crystal; symmetry; theory; interband ε2 (0.75 eV)
cubic PtPS; P213; ML-DFT-r2SCAN; 33
hexagonal TiYB2; P63/mmc; ML-DFT-r2SCAN; 25
Sr2CuPb3; Fmmm; ML-DFT-r2SCAN; 21
Fe6BeGe; P4/mmm; ML-DFT-r2SCAN; 44
tetragonal InPdRhTi; I-4m2; ML-DFT-r2SCAN; 41
monoclinic Ni19Tb3B10; C2/m; ML-DFT-r2SCAN; 56
tetragonal ZnRh9Nb2; P4/mmm; ML-DFT-r2SCAN; 60
tetragonal GaCdAu3Sb; P4mm; ML-DFT-r2SCAN; 67
triclinic Ag3Mg2Ca15Sr20; P-1; ML-DFT-r2SCAN; 37
tetragonal Sn3HfBa6Ge8; P-4m2; ML-DFT-r2SCAN; 19
tetragonal Ga2Co2SiPd; I41/amd; ML-DFT-r2SCAN; 30
Y2Zn4Cu2Pt4Rh3; Cmcm; ML-DFT-r2SCAN; 52